Bi2Al4O9(100) deposited on Rb2Se(111) | ML-r²SCAN+rVV10 | interfacial dipole energy 1.04 eV